Compound; Symmetry; System; Theory; Result
InPbClF2; P21/m, #11; H in an interstitial position; ML-r2SCAN+rVV10, against HSE06's band edges; trap depth of the deepest defect level, relative to the nearest band edge 1.39 eV
SbPSeS2; P21/c, #14; -; ML-r2SCAN+rVV10 and r2SCAN; absolute infrared intensity of the most intense band 462 km/mol
SnCoNb(110); F-43m, #216; -; ML-DFT-r2SCAN; occupied surface-state level above the bulk VBM 0.250 eV
WPd6Ni; Amm2; -; ML-DFT-r2SCAN; imaginary part of the interband dielectric function at 3 eV 18.5
AgRu4Hf3; P4/mmm, #123; -; ML-DFT-r2SCAN; square root of the mean-square Fermi velocity 5.24 ×10⁵ m/s
Nd4Cs2O7; P-31m, #162; -; ML-r2SCAN shifted to the HSE06 gap; n at 589 nm 1.96
Al6SmSi3GeO16; C2/m, #12; -; ML-DFT-r2SCAN; vibrational free energy F_vib at T = 298 K 72 meV per atom
PtSc2K4I13; Pnma, #62; -; ML-r2SCAN+rVV10 shifted to the HSE06 gap; estimated absorption threshold measured from the band-gap energy 0.095 eV